Machine-learning estimates, not calculations

[estimated r²SCAN+rVV10] ZnSiN2(100)/K2S(111) interface: work of separation = 0.5 J/m²
[estimated r²SCAN+rVV10] MgSiAs2(001)/BaWO4(001) interface: work of separation = 0.9 J/m²
[estimated r²SCAN+rVV10] PdCu3(110)/ferroelectric orthorhombic ZrO2(100) interface (remark: this method failed a lab check: work of separation): work of separation = 1.3 J/m²
[estimated r²SCAN+rVV10] HfB12(111)/PbSb2O6(11-20) interface (remark: this method failed a lab check: work of separation): work of separation = 3.4 J/m²
[estimated r²SCAN+rVV10] ScN(100)/Cu2ZnSiS4(110) interface: work of separation = 0.6 J/m²
[estimated r²SCAN+rVV10] Au(111)/Na3OCl(100) interface (remark: this method failed a lab check: work of separation): work of separation = 0.9 J/m²
[estimated r²SCAN+rVV10] Sn(100)/CsCuO(110) interface (remark: this method failed a lab check: work of separation): work of separation = 0.4 J/m²
[estimated r²SCAN+rVV10] CrO2(110)/CaO(100) interface (remark: this method failed a lab check: work of separation): work of separation = 1.2 J/m²
[estimated r²SCAN+rVV10] Zr2Ni(110)/CrB4(001) interface: work of separation = 5.1 J/m²
[estimated r²SCAN+rVV10] Be(0001)/NiSi(011) (remark: this method has passed no lab check, and failed one on pairs that react): work of separation = 2.7 J/m²
[estimated r²SCAN+rVV10] Pm-3m ZrRh3(111) on Pm-3m TmAu(110): work of separation = 3.6 J/m²
[estimated r²SCAN+rVV10] Ti3Al(10-10)/SiSe2(110) interface (remark: this method failed a lab check: work of separation): work of separation = 1.9 J/m²
[estimated r²SCAN+rVV10] Nb2GaC(0001)/ZnCN2(110) interface (remark: this method failed a lab check: work of separation): work of separation = 1.9 J/m²
[estimated r²SCAN+rVV10] P6/mmm BaAg5(0001) on Pmc21 ScAlN2(100) [wurtzite (11-20)] (remark: this method failed a lab check: work of separation): work of separation = 1.3 J/m²
[estimated r²SCAN+rVV10] Pnnm CrB4(100) on P4/mmm MnPd(001): work of separation = 5.4 J/m²
[estimated r²SCAN+rVV10] Rh(001)/IrO2(101) (remark: this method has passed no lab check, and failed one on pairs that react): work of separation = 3.4 J/m²
[estimated r²SCAN+rVV10] ZrH2(112)/Nb3Si2(100) interface: work of separation = 2.9 J/m²
[estimated r²SCAN+rVV10] TiAl(101)/Nb3Si2(111) interface: work of separation = 3.6 J/m²
[estimated r²SCAN+rVV10] P-6m2 TaN(10-10) on F-43m ZnTe(100) (remark: this method failed a lab check: work of separation): work of separation = 0.5 J/m²
[estimated r²SCAN+rVV10] Fm-3m TaN(100) on Fm-3m LuN(100) (remark: this method failed a lab check: work of separation): work of separation = 1.3 J/m²
[estimated r²SCAN+rVV10] ScSi(010)/c-BN(110) interface (remark: this method failed a lab check: work of separation): work of separation = 1.9 J/m²
[estimated r²SCAN+rVV10] SrMg(110)/SiC(110) (F-43m) interface (remark: this method failed a lab check: work of separation): work of separation = 2.1 J/m²
[estimated r²SCAN+rVV10] Nb6C5(11-1)/SrPd5(11-21) interface: work of separation = 3.8 J/m²
[estimated r²SCAN+rVV10] NbP(103)/Rb2Se3(110) interface (remark: this method failed a lab check: work of separation): work of separation = 0.8 J/m²
[estimated r²SCAN+rVV10] Ni(001)/CaWO4(112) (remark: this method failed a lab check: a work of adhesion's change between two substrates): work of separation = 1.1 J/m²
[estimated r²SCAN+rVV10] Pm-3n W(110) on Fd-3m LaNi2(110): work of separation = 4 J/m²
[estimated r²SCAN+rVV10] GdTaO4(010)/monoclinic Ga2O3(100) interface: work of separation = 0.6 J/m²
[estimated r²SCAN+rVV10] Im-3m W(100) on Pnma MgB4(101) (remark: this method failed a lab check: work of separation): work of separation = 3.8 J/m²
[estimated r²SCAN+rVV10] NdTe(100)/NiSb2(010) interface: work of separation = 1.1 J/m²
[estimated r²SCAN+rVV10] P63/mmc Cr2AlC(10-10) on P42/mnm MnO2(100) (remark: this method failed a lab check: work of separation): work of separation = 2.2 J/m²
[estimated r²SCAN+rVV10] Al3Sc(111)/KMgF3(110) (remark: this method failed a lab check: a work of adhesion's change between two substrates): work of separation = 0.5 J/m²
[estimated r²SCAN+rVV10] TbMg(100)/Ca3AsN(100) interface (remark: this method failed a lab check: work of separation): work of separation = 1.4 J/m²